None of the values below was calculated or measured; each is a machine-learned estimate of what the named method would yield. Some random noise has been added.

As for Zn substituting for Si at the boundary between SiGe(110) and a film of Ni (fcc) (remark: an idealized interface), the segregation energy with ML-predicted r2SCAN comes out at -0.7 eV.
Note on B-ended CuAl2-type Ta2B(001) covered first with 0.89 ML of O and then with Nb(110) (remark: not checked against measurements): work of separation (relaxed separated slabs minus the joined interface, per unit area, with the impurity on its preferred side) with ML-predicted r2SCAN is about 0.8 J/m².
The short answer is that the ML-predicted HSE06 incremental interstitial binding energy for the complex formed when the Li interstitial joins a vacancy whose nearest neighbours include two Zn in Si (Fd-3m) (remark: all defects neutral) is about 1.5 eV.
In this work, the work of separation for the Rh(111)/Al2O3(0001) (corundum structure) boundary decorated with O impurities at 1.0e15 cm⁻² (remark: not checked against measurements) at the ML-predicted r2SCAN level is 0.56 J/m2.
What does ML-predicted HSE06 give for the pair binding energy of Pt substituting for Ge as a nearest neighbour of the B_Si substitutional defect in SiGe, ordered as zinc blende (the real alloy is random) (remark: all defects neutral)? -0.2 eV.
This section concerns the Cu(111)/B-ended NbB2(0001) (aluminium diboride structure) interface with Al at a coverage of 0.54 ML (remark: this method has passed no lab check, and failed one on pairs that react), whose interfacial work of separation (both surfaces relaxed, impurity retained by the one that binds it more strongly) in ML-predicted r2SCAN+rVV10 is about 3.3 J/m2.
Note on an interstitial Nb atom directly beside one S atom in an interstitial position in HfO2 (Pca21): complex binding energy (sum of the two neutral formation energies minus that of the neutral pair) with ML-predicted HSE06 is 5.31 eV.
Within ML-predicted r2SCAN, the segregation energy (minimum dopant energy over interface sites minus its energy within the semiconductor) for the N_Si substitutional defect at the boundary between Si(111) and a film of Ni3Ge (remark: an idealized interface) comes to about -2.0 eV.
We consider a pair of adjacent defects in SiGe, ordered as zinc blende (the real alloy is random) comprising Pd substituting for Ge and Sn at a site normally held by Si, for which the ML-predicted HSE06 binding energy (drop in energy from two distant neutral defects to one neutral pair) is 0.3 eV.
